Machine-learning estimates, not calculations

P6/mmm ThIr5(10-10) on I4/mmm Ca4As2O(101) by ML-r2SCAN+rVV10 (remark: this method failed a lab check: work of separation) → work per unit area to separate the interface into two free surfaces 2.17 J m-2
orthorhombic CaTi₂O₄(021)/cubic Nb(100) interface by ML-r2SCAN+rVV10 → work per unit area to separate the interface into two free surfaces 3.28 J m-2
hexagonal NbSi₂(0001)/cubic InAs(111)A interface by ML-r2SCAN+rVV10 (remark: this method failed a lab check: work of separation) → work per unit area to separate the interface into two free surfaces 1.69 J m-2
orthorhombic RuAs₂(101)/cubic BaZrO₃(100) interface by ML-r2SCAN+rVV10 → work per unit area to separate the interface into two free surfaces 1.16 J m-2
tetragonal WSi₂(101)/cubic BN(110) interface by ML-r2SCAN+rVV10 (remark: this method failed a lab check: work of separation) → work per unit area to separate the interface into two free surfaces 1.63 J m-2
tetragonal PdHg(101)/orthorhombic CrB(021) interface by ML-r2SCAN+rVV10 → work per unit area to separate the interface into two free surfaces 3.11 J m-2
Cmcm TlI(010) on Fm-3m Mg2Sn(110) by ML-r2SCAN+rVV10 → work per unit area to separate the interface into two free surfaces 0.55 J m-2
cubic TiW(111) [bcc (111)]/trigonal Ti₆O(0001) interface by ML-r2SCAN+rVV10 → work per unit area to separate the interface into two free surfaces 4.7 J m-2
Pna21 ZnGeN2(100) on I41/a CaWO4(101) by ML-r2SCAN+rVV10 → work per unit area to separate the interface into two free surfaces 1.09 J m-2
Hf(0001) on BaF2(110) (fluorite structure) by ML-r2SCAN+rVV10 (remark: this method failed a lab check: a work of adhesion's change between two substrates) → reversible work per unit area to separate the interface into two free surfaces 0.82 J m-2
orthorhombic MgB₇(001)/cubic LiZnP(110) interface by ML-r2SCAN+rVV10 → work per unit area to separate the interface into two free surfaces 1.5 J m-2
P63/mmc BN(0001) on P-3m1 CaZn2As2(0001) by ML-r2SCAN+rVV10 → work per unit area to separate the interface into two free surfaces 0.41 J m-2
cubic DyH₂(110)/monoclinic HfS₃(001) interface by ML-r2SCAN+rVV10 (remark: this method failed a lab check: work of separation) → work per unit area to separate the interface into two free surfaces 1.47 J m-2
cubic ZnTe(100)/cubic LiF(100) interface by ML-r2SCAN+rVV10 → work per unit area to separate the interface into two free surfaces 0.27 J m-2
cubic HfIr₃(100)/orthorhombic Ag₂O₃(010) interface by ML-r2SCAN+rVV10 (remark: this method failed a lab check: work of separation) → work per unit area to separate the interface into two free surfaces 7.5 J m-2
P6/mmm ThNi2(10-11) on Cmcm SrSn(001) by ML-r2SCAN+rVV10 → work per unit area to separate the interface into two free surfaces 1.46 J m-2
tetragonal Si₃Ge(210) [diamond structure (310)]/orthorhombic SiSe₂(110) interface by ML-r2SCAN+rVV10 → work per unit area to separate the interface into two free surfaces 0.32 J m-2
tetragonal Mo₃B₂(100)/tetragonal FePt(101) interface by ML-r2SCAN+rVV10 → work per unit area to separate the interface into two free surfaces 4.18 J m-2
cubic LaMg₃(110)/tetragonal TiSb₂(101) interface by ML-r2SCAN+rVV10 → work per unit area to separate the interface into two free surfaces 1.84 J m-2
trigonal TiSe₂(0001)/tetragonal RuO₂(101) interface by ML-r2SCAN+rVV10 → work per unit area to separate the interface into two free surfaces 0.37 J m-2
cubic Bi₂Ru₂O₇(111)/orthorhombic SrV₂O₆(100) interface by ML-r2SCAN+rVV10 (remark: this method failed a lab check: work of separation) → work per unit area to separate the interface into two free surfaces 0.8 J m-2
tetragonal Mo₅Si₃(101)/trigonal Ta₂N(10-10) interface by ML-r2SCAN+rVV10 → work per unit area to separate the interface into two free surfaces 4.92 J m-2
cubic V₃Sn(111)/tetragonal WSi₂(110) interface by ML-r2SCAN+rVV10 → work per unit area to separate the interface into two free surfaces 4.12 J m-2
orthorhombic VB(010)/cubic PdSb₂(100) interface by ML-r2SCAN+rVV10 → work per unit area to separate the interface into two free surfaces 2.99 J m-2
cubic Co(100)/tetragonal LaSF(001) interface by ML-r2SCAN+rVV10 (remark: this method failed a lab check: work of separation) → work per unit area to separate the interface into two free surfaces 1.91 J m-2
cubic PrMg(100)/cubic LiZn(111) interface by ML-r2SCAN+rVV10 → work per unit area to separate the interface into two free surfaces 1.35 J m-2
cubic LiTl(110)/cubic GaAs(110) interface by ML-r2SCAN+rVV10 (remark: this method failed a lab check: work of separation) → work per unit area to separate the interface into two free surfaces 0.98 J m-2
TiAl(101) on CaMoO₄(112) by ML-r2SCAN+rVV10 (remark: this method failed a lab check: a work of adhesion's change between two substrates) → reversible work per unit area to separate the interface into two free surfaces 1.75 J m-2
tetragonal RuO₂(110)/cubic CdF₂(110) interface by ML-r2SCAN+rVV10 (remark: this method failed a lab check: work of separation) → work per unit area to separate the interface into two free surfaces 1.07 J m-2
cubic CeO₂(111)/orthorhombic GeSe(100) interface by ML-r2SCAN+rVV10 → work per unit area to separate the interface into two free surfaces 0.61 J m-2
I-4 Cu2ZnGeTe4(001) on Pca21 PtGeSe(010) by ML-r2SCAN+rVV10 → work per unit area to separate the interface into two free surfaces 0.8 J m-2
hexagonal Ti₂GaN(10-10)/tetragonal Pt₂Si(112) interface by ML-r2SCAN+rVV10 → work per unit area to separate the interface into two free surfaces 2.11 J m-2